Estimates, from a fitted model

For each compound: ML-estimated work function [eV]; ML-estimated characteristic Debye temperature [K]; ML-estimated bulk modulus [GPa]; ML-estimated highest phonon frequency [cm⁻¹]; ML-estimated coefficient of thermal conductivity [W/mK]
barium iron cobalt arsenide (BaFe1.9Co0.1As2) is 3.18, 297, 69, 271, 2.2
mercury telluride (Hg2Te6) is 4.95, 145, 25.7, 170, 0.74
MnPTe3 is 4.93, 161, 28.4, 436, 3.4
Ba-Ga compound BaGa6 is 3.68, 290, 54, 226, 18
K2In2SiSe6 is 4.68, 169, 20.1, 442, 0.77
SbTeBr is 5.12, 148, 22.9, 189, 1.0
barium copper nickel fluoride (BaCuNiF) is 2.72, 218, 57, 300, 15
zinc silver arsenide (ZnAgAs) [#129] is 4.44, 231, 75, 197, 2.1
Ba3Zn3Si4C is 2.68, 301, 54, 574, 1.8
Gd-Ga compound GdGa6 is 3.99, 284, 68, 261, 19
Mg4I6O19 is 5.55, 271, 26.7, 846, 1.5
germanium monoxide is 5.52, 380, 39.6, 571, 6.4
AlAgSnTe3 is 5.14, 168, 31.1, 277, 0.55
cadmium cobalt sulfide (Cd0.5Co0.5S) [#186] is 4.92, 248, 64, 355, 3.5
TlGaSiS4 is 5.06, 218, 26.4, 592, 0.9
ZrS1.89Se0.11 is 5.31, 274, 39.0, 340, 5.5